Estimated by a model fitted to DFT

1. monoclinic hafnia, Nb incorporated on the Hf sublattice complexed with Be incorporated on the Hf sublattice: estimated HSE06 pairing energy for Fermi level at the host's own trapped hole's level (positive if bound) 0.04 eV
2. 4H-silicon carbide, Ti incorporated on the Si sublattice complexed with Ga incorporated on the C sublattice: ML-predicted HSE06 (remark: shallow levels aren't counted) (0/-) level relative to the valence band maximum 1.4 eV